# Output of a DFT surrogate for known or invented materials

Calculations on CdS0.125Te0.875/Mg0.0625Cd0.9375Te on CdTe(001) with ML-HSE06 + SOC yield an estimated bandgap of CdS0.125Te0.875 of 1.14 eV. With ML-r2SCAN+U+rVV10, we obtain for MoK2F6 (space group P42/mnm) an energy of the lowest non-ferromagnetic order relative to the ferromagnetic state of -1 meV per magnetic atom. Calculations on HoTmBi2W2O12 (space group C2) with ML-DFT (r2SCAN) yield a first-moment Debye temperature of 645 K. Calculations on NiAs2Cl12 (space group P-1) with ML-r2SCAN+U+rVV10 yield a minimal lattice thermal conductivity (k_min) of 0.419 W/m·K. Calculations on MgY2B2O6 (space group P-1) with ML-DFT (r2SCAN) yield a B/G of 2.07. Calculations on Sr12ZrIn7Co2Ag3 (space group Amm2) with ML-DFT (r2SCAN) yield a daylight transmittance of a 10 nm film of 35.4 %. Calculations on Pd2Sr2Si2B (space group C2/m) with ML-DFT (r2SCAN) yield an average imaginary part of the interband relative permittivity (800–2500 nm) of 21.3. Calculations on an AlBeZnLiS4(103) slab (space group I-4) with ML-r2SCAN+rVV10 yield a mean in-plane tensile surface stress of 0.25 N/m. With ML-DFT (r2SCAN), we obtain for Cr2Mg3Te2O12 (space group Ama2) an average energy of the polar longitudinal-optic modes of 69.7 meV. With ML-DFT (r2SCAN), we obtain for Ag3Ta (space group Cmcm) an average imaginary part of the interband relative permittivity (800–2500 nm) of 40.1. With ML-r2SCAN+rVV10, we obtain for Re (0001)/TaSi2 (0001) (remark: this method failed a lab check) a W_adh (upper limit 2 × metal surface energy) of 5.2 J m⁻². Calculations on SrSb3(PO4)3 (space group Imma) with ML-r2SCAN+U yield a vibrational contribution to the free energy at 50 K of 80.9 meV atom⁻¹. With ML-r2SCAN+U, we obtain for TaVFeO6 (space group P42nm) an E-modulus of 273 GPa. With ML-DFT (r2SCAN), we obtain for SmO2H2I (space group Pnma) a Fröhlich α (electrons) of 3.65. Calculations on Nb3CaN (space group Pm-3m) with ML-DFT (r2SCAN) yield a first-moment Debye temperature of 442 K. With ML-DFT (r2SCAN), we obtain for Na3La (space group R-3m) an intensity reflection coefficient at 633 nm of 71.2 %. Calculations on TiSn2Sr3O9 (space group Pban) with ML-hybrid DFT (HSE06) yield a double refraction of 0.007. Calculations on Ru5Cu5Zn5MnNa2 (space group C2) with ML-DFT (r2SCAN) yield an E-modulus of 104 GPa. Calculations on Zn11PbS12 (space group C2) with ML-r2SCAN+rVV10 yield a bulk modulus B of 70 GPa. With ML-DFT (r2SCAN), we obtain for RhPdIr2Cu3V2 (space group Cmcm) an average imaginary part of the interband relative permittivity (800–2500 nm) of 58.7. With ML-r2SCAN+U, we obtain for SnSrF4 (space group C2/c) an estimated direct-gap volume deformation potential aV of 1.97 eV. With ML-DFT (r2SCAN), we obtain for In4AuMg (space group I4/mcm) a √⟨v_F²⟩ of 9.4 ×10⁵ m/s. Calculations on C18H24PdN6O6 (space group P-1) with ML-r2SCAN+rVV10 shifted to the HSE06 gap yield a static index of refraction (electronic only) of 1.75. Calculations on Sr3SiO5 (101) [P4/ncc] on PbTe (100) [Fm-3m] with ML-r2SCAN+rVV10 yield an interface dipole potential step ΔV of -0.98 eV. With ML-DFT (r2SCAN), we obtain for Y5Si2Te (space group I4/mcm) a lowest plasmon excitation energy of 14.8 eV. With ML-DFT (r2SCAN), we obtain for Pd8AuAs2 (space group C2/m) an average imaginary part of the interband relative permittivity (800–2500 nm) of 43.9. Calculations on La2TbPrS6 (space group P21/m) (temp. 300 K) with ML-r2SCAN+rVV10 yield a CV of 1.55 MJ/(m³ K). With ML-DFT (r2SCAN), we obtain for Al2GaRh (space group Cmcm) a minimum unscreened plasma frequency of 3.65 eV. Calculations on InYBa2S5 (space group Cmc21) with ML-r2SCAN+rVV10 and r2SCAN yield a 12 component of the elastic stiffness tensor in Voigt notation of 29 GPa. With ML-DFT (r2SCAN), we obtain for Ti4Cr2Ga (space group R-3m) an interband contribution to ε2 at 0.5 eV of 57. Calculations on HgAl2SiSb4 (space group I-4) (at 300 K) with ML-DFT (r2SCAN) yield a percentage contribution of tunneling to thermal conductivity of 1.0. With ML-r2SCAN+rVV10, we obtain for CaSnF6 (01-12) [R-3] on CaF2 (110) [Fm-3m], fit 4 an interface dipole potential step ΔV of 1.03 eV.